These calculated values have been blurred a little, so none is exact

hexagonal GaN, P in place of one N atom beside In substituting for Ga by approximate HSE06 => binding energy (positive if they attract) (between neutral defects) -0.08 eV
4H-SiC (P63mc), B on Si's site next to O on C's site by approximate HSE06 => binding energy for E_F pinned at the conduction band's bottom 0.62 eV
monoclinic HfO2 (P21/c), nearest-neighbour configuration of a single Sr atom replacing Hf and Al on the Hf sublattice by approximate HSE06 (remark: the host may rearrange around Al_Hf–Sr_Hf(+1); a lower state of Al_Hf–Sr_Hf(+1) may be missing; the host may rearrange around Al_Hf(+1); the host may rearrange around Sr_Hf(+2)) => pair binding energy for a Fermi level at the host's own trapped hole's level 0.81 eV
alpha-quartz SiO2 (P3221), N in place of one O atom paired with Sn on the Si site by approximate HSE06 => binding energy associated with N_O(+1) + Sn_Si(0) → N_O–Sn_Si(+1) 0.09 eV